Estimates for ideal, clean interfaces

- film of cubic MgPd(100) on hexagonal MoS₂(0001): ML-estimated r2SCAN+rVV10 (remark: this method failed a lab check: work of separation) work of interfacial separation 1.14 J/m^2
- I-42m Zr3GeO8(001) on Pnma NdBO3(101): ML-estimated r2SCAN+rVV10 work of interfacial separation 1.48 J/m^2
- film of cubic GaSb(100) on cubic ZnFe₂O₄(100): ML-estimated r2SCAN+rVV10 work of interfacial separation 1.82 J/m^2
- film of cubic RbMnF₃(100) on tetragonal AlInAs₂(100) [zincblende (110)]: ML-estimated r2SCAN+rVV10 work of interfacial separation 1.13 J/m^2
- Cmcm Hf3AlN(010) on Fd-3m NdPt2(110): ML-estimated r2SCAN+rVV10 work of interfacial separation 4.23 J/m^2
- Fm-3m TbN(100) on R-3c IrF3(10-14): ML-estimated r2SCAN+rVV10 work of interfacial separation 3.27 J/m^2
- film of cubic C(111) on rhombohedral AlF₃(0001): ML-estimated r2SCAN+rVV10 work of interfacial separation 0.99 J/m^2
- Pm-3m Ni3Ge(111) on P-6m2 LiPd(0001): ML-estimated r2SCAN+rVV10 work of interfacial separation 2.93 J/m^2
- film of cubic SrF₂(111) on rhombohedral Bi₂Te₂S(0001): ML-estimated r2SCAN+rVV10 work of interfacial separation 0.27 J/m^2
- film of bcc K(110) on cubic Nb₃Ge(111): ML-estimated r2SCAN+rVV10 work of interfacial separation 0.87 J/m^2
- Zn(0001)/K-terminated KMgF₃(001) stack: ML-estimated r2SCAN+rVV10 (remark: this method failed a lab check: a work of adhesion's change between two substrates) work of separation (WoS) 0.24 J/m^2
- film of AlB2-type YSi₂(101̄0) on rhombohedral Ti₅Al₂C₃(0001): ML-estimated r2SCAN+rVV10 work of interfacial separation 3.57 J/m^2